# A fitted model's guesses for known or invented materials (not calculations)

With ML-r2SCAN+rVV10 with HSE06 band edges, we obtain for a film of Co(0001) on NaTaO3(001) an E_c − E_F at the interface of 0.3 eV.
Calculations on amorphous Ca52Si48 oxynitride with 16% N with ML-r2SCAN meta-GGA (remark: a learned potential made the glass) yield a DC dielectric constant of 10.
With ML-HSE06 hybrid DFT, we obtain for a H interstitial defect in Li3AlZn8Ge3O17 in #43 (remark: further charges may be stable) a (+1/0) CTL above the VBM of 3.8 eV.
With ML-r2SCAN and r2SCAN+rVV10, we obtain for BaYZnTe2As in #63 an electronic contribution to the dielectric constant of 8.
Calculations on LaMn2Ni3As4 in #22 with ML-HSE06 hybrid DFT yield a predicted E_g of 0.0 eV.
Calculations on the (11-2) surface of CuCaFeTe3 in Cm with ML-r2SCAN+rVV10 yield a surface formation energy of 0.4 J m⁻².
Calculations on the (001) surface of In2GeTe in #122 (from the bulk band edges) with ML-HSE06 hybrid DFT yield an E_vac − E_VBM of 4.7 eV.
Calculations on a GaSb0.8125As0.1875/Al0.3125In0.6875As heterostructure, strained to InP (001) with ML-HSE06 + SOC (remark: this method failed a lab check) yield an electron barrier from GaAs0.1875Sb0.8125 into In0.6875Al0.3125As of -0.4 eV.
With ML-r2SCAN meta-GGA, we obtain for Na2BiThS6 in #148 an electron band mass of 0.9 m₀.
Calculations on Be/CdS(10-10) with ML-r2SCAN meta-GGA yield an interfacial energy γ of 1.1 J m⁻².
With ML-r2SCAN+rVV10 with HSE06 band edges, we obtain for 1L-ZrS2 contacted by NiAl(110) (remark: this method failed a lab check) an E_c − E_F at the interface of 0.4 eV.
Calculations on the (013) surface of Fe3Co4Ni2 in #22 with ML-r2SCAN meta-GGA yield an E_vac − E_F of 4.8 eV.
With ML-r2SCAN meta-GGA, we obtain for Fe3Ag2B2Te4S6 in #2 a predicted E_g of 0.0 eV.
Calculations on a-La–Si–P–Al–O (16.7 at.% La, 9.6 at.% Si, 6.4 at.% P, 2.8 at.% Al and 64.5 at.% O) with ML-r2SCAN+rVV10 (remark: a learned potential made the glass) yield an energy of formation of -3.3 eV atom⁻¹.
With ML-r2SCAN+rVV10, we obtain for a-Al–P–Ge–O (36.5 at.% Al, 1.2 at.% P, 1.6 at.% Ge and 60.8 at.% O) (remark: a learned potential made the glass) an energy of formation of -3.1 eV atom⁻¹.
Calculations on Be4ZnAg2GeS8 in #2 with ML-r2SCAN meta-GGA yield a static k value of 9.